Predictions of a model fitted to DFT for materials that may not exist (not simulated directly):

Calculations on a-Si0.1Sb0.38Se0.41S0.11 with ML-r²SCAN+D3 (remark: a learned potential made the glass) yield a formation energy of -0.22 eV per atom. With ML-DFT-r2SCAN, we obtain for amorphous Si56Al31La13 oxide (remark: a learned potential made the glass) a formation energy of -3.09 eV per atom. With ML-DFT-r2SCAN, we obtain for amorphous Si88Y12 oxynitride with 16% N (remark: a learned potential made the glass) a formation energy of -2.65 eV per atom. With ML-DFT-r2SCAN, we obtain for a-Si0.44Ti0.35Sc0.12Al0.09O1.895 (remark: a learned potential made the glass) a formation energy of -3.05 eV per atom. Calculations on a-As0.23Sb0.05Te0.45Se0.27 with ML-r²SCAN+D3 (remark: a learned potential made the glass) yield a formation energy of 0.05 eV per atom. With ML-r²SCAN+D3, we obtain for a-Si0.17As0.27Te0.44Se0.12 (remark: a learned potential made the glass) a formation energy of 0.02 eV per atom. With ML-r²SCAN+D3, we obtain for a-As0.25Te0.18Se0.57 (remark: a learned potential made the glass) a formation energy of 0.03 eV per atom. Calculations on amorphous silicon tantalum gallium oxynitride (Ta/(Si+Ta+Ga) = 0.38, Ga/(Si+Ta+Ga) = 0.09, N/(N+O) = 0.17) with ML-DFT-r2SCAN (remark: a learned potential made the glass) yield a formation energy of -2.51 eV per atom. With ML-DFT-r2SCAN, we obtain for amorphous silicon aluminum oxynitride (Al/(Si+Al) = 0.22, N/(N+O) = 0.06) (remark: a learned potential made the glass) a formation energy of -2.80 eV per atom. Calculations on amorphous As48Ga12S40 with ML-r²SCAN+D3 (remark: a learned potential made the glass) yield a formation energy of -0.16 eV per atom. Calculations on a-Si0.47La0.36Al0.17O1.735 with ML-DFT-r2SCAN (remark: a learned potential made the glass) yield a formation energy of -3.28 eV per atom. With ML-r²SCAN+D3, we obtain for a-Si0.33S0.67 (remark: a learned potential made the glass) a formation energy of -0.62 eV per atom.